ML-DFT (r2SCAN) predicts that ordered Ti₀.₅Hf₄.₅Te [P4/mmm] has a volume of 21.7 Å³ per atom.
ML-r2SCAN and PBEsol+U gives AgBiGd4S8 [F-43m] a largest harvesting figure of 0.20 GPa.